# Properties predicted by machine learning (not simulated directly)

We ran ML-r²SCAN on Y4Th2Mn3Ru9 [C2/m] and found that its plasma frequency is 2.39 eV.

We ran ML-HSE06 + SOC on Cd0.125Mg0.875S0.9375Se0.0625/GaAs on GaAs(001) (remark: this method failed a lab check) and found that its hole barrier from the first layer into the second is -2.22 eV.

When zirconium nitride (001) (rock salt type) covered by chromium(110) is calculated with ML-r²SCAN+rVV10 (remark: this method failed a lab check), the work of separation is 2.76 J/m².

When the (102) surface of LiMg2AlS4 [I-4] is calculated with ML-r²SCAN, the surface energy is 0.72 J/m².

We ran ML-r²SCAN+rVV10 on a neutral vacant tellurium site (VTe) in Lu6Y4Te15 [C2/m] (Te-rich regime) and found that its formation energy is 3.75 eV.

We ran ML-r²SCAN on Pd3RuRh2C3 [Fdd2] and found that its shear modulus is 69 GPa.

We ran ML-r²SCAN+rVV10 on a (10-11) slab of Sr2IrSi [R3m] and found that its work function is 2.75 eV.

When the niobium nitride (100) [Fm-3m]/YAG(100) [Ia-3d] interface is calculated with ML-r²SCAN+rVV10 (remark: this method failed a lab check), the work of separation is 1.40 J/m².

When amorphous Ga44In28Zn28 oxide is calculated with ML-r²SCAN+rVV10 (remark: a learned potential made the glass), the density is 5.82 g/cm³.

When CaYMn9Co3Cu2Si4 [P-1] is calculated with ML-r²SCAN, the bulk modulus is 97 GPa.

We ran ML-r²SCAN on a (1 0 0) slab of MgRuO4 [I41md] and found that its work function is 6.57 eV.

When migration of the barium vacancy in Ba4HfO6 [R-3c] (ion charge: 2, path: the easiest) is calculated with ML-HSE06 on a learned potential's paths, the migration barrier is 1.49 eV.

When the B0.7Hf0.3O1.65/4H-SiC insulator-semiconductor interface is calculated with ML-r²SCAN with hybrid band edges (remark: a learned potential made the glass; this method failed a lab check), the electron barrier is 2.13 eV.

We ran ML-r²SCAN with hybrid band edges on the Sc0.8Ga0.2O1.09N0.27/gallium nitride insulator-semiconductor interface (remark: a learned potential made the glass; this method failed a lab check) and found that its electron barrier is 1.28 eV.

We ran ML-r²SCAN on the Tl3Sc–hafnium oxide interface (remark: a learned potential made the glass; this method failed a lab check) and found that its effective work function is 3.45 eV.

When amorphous Sn71Al14Ga8Zn7 oxide is calculated with ML-r²SCAN (remark: a learned potential made the glass), the static dielectric constant is 13.8.

When the titanium hydride (101) [I4/mmm]/aluminum antimonide (110) [F-43m] interface is calculated with ML-r²SCAN+rVV10 (remark: this method failed a lab check), the work of separation is 0.97 J/m².

When MoIr [P4/mmm] is calculated with ML-r²SCAN, the shear modulus is 195 GPa.

When HfPdBr6 [Cmc21] is calculated with ML-r²SCAN+rVV10, the mean electron effective mass is 3.4 electron masses.

When a (2 0 1) slab of Sn3S4 [Cmmm] is calculated with ML-RPBE, the adsorption energy of N by RPBE is 1.81 eV.

When ZrW17Se36 [P-6m2] is calculated with ML-r²SCAN+rVV10, the bulk modulus is 51.9 GPa.

We ran ML-r²SCAN on LaNiCuAl [R3m] and found that its bulk modulus is 83 GPa.

When Tl2Sn2O3 [R-3m] is calculated with ML-r²SCAN, the estimated band gap is 0.00 eV.

We ran ML-HSE06 on NaSrYCl6 [P3] and found that its estimated band gap is 6.43 eV.

We ran ML-r²SCAN on amorphous Ni66Bi34 oxide (remark: a learned potential made the glass) and found that its static dielectric constant is 18.5.

We ran ML-HSE06 on Te on Hg's site in MgHg2Te3 [Imm2] (remark: further charges may be stable) and found that its transition level above valence band (+1/0) is 0.35 eV.

We ran ML-r²SCAN+rVV10 on PdSiS3 [C2/m] and found that its hole mass is 1.73 m_e.

We ran ML-r²SCAN+rVV10 on amorphous Ba0.65Nb0.19Si0.16Ox (remark: a learned potential made the glass) and found that its formation energy is -3.15 eV/atom.

When Sc10GeSbC2S6 [C2/c] is calculated with ML-r²SCAN, the formation energy is -1.65 eV per atom.

When the tribarium silicate (001) [I4/mcm]/Bi2Al4O9(010) [Pbam] interface, coincidence cell 4 is calculated with ML-r²SCAN+rVV10 (remark: this method failed a lab check), the work of separation is 1.10 J/m².

We ran ML-HSE06 on La5Bi4S [Immm] and found that its estimated band gap is 0.00 eV.

When an antimony atom occupying a tin lattice site (SbSn) in tin disulfide [R-3m] is calculated with ML-r²SCAN+rVV10 with HSE06 band edges (remark: further charges may be stable), the transition level above valence band (+1/0) is 1.45 eV.